Machine-learning estimates, not calculations

According to surrogate HSE06, Al in interstitial configuration in charge state +3 in MoS2 (space group P63/mmc) (bulk 2H) has an energy barrier for diffusion (excluding formation) of 1.23 eV.

According to estimated HSE06, the nearest-neighbour pair of one Br atom in place of a host O atom and the C-on-O substitution in monoclinic HfO2 has a binding energy (positive if they attract) (Br_O(+1) + C_O(0) → Br_O–C_O(+1)) of 1.1 eV.